ML-r2SCAN+rVV10 gives amorphous B24Se64Te12 (remark: a learned potential made the glass) a dens. of 4.02 g/cc. ML-r2SCAN+rVV10 gives amorphous 38.4In2O3-55.1SnO2-6.5Ga2O3 (mol%) (remark: a learned potential made the glass) a dens. of 6.66 g/cc.